Estimates for ideal, clean interfaces

Formula; Method; Remark; Work of separation [J/m²]
Sr2Nb5O9(001) [P4/mmm]/Ru4Si3(001) [Pnma] interface; ML-estimated r2SCAN+rVV10; -; 1.96
Fe3Si(111) [Fm-3m]/Au(111) [Fm-3m] interface; ML-estimated r2SCAN+rVV10; -; 3.21
Pm-3m LaMg(100) on Fm-3m Pt(111); ML-estimated r2SCAN+rVV10; -; 4.43
Tc(10-11) [P63/mmc]/LiF(100) [Fm-3m] interface; ML-estimated r2SCAN+rVV10; this method failed a lab check: work of separation; 0.52